Within ML-r2SCAN, La2Ga2Al [Fmm2] is found to have a plasma frequency of 2.55 eV.
Na in Mo at 600 K was studied in ML-r2SCAN, where its free energy of segregation to grain boundaries equals -1.15 eV.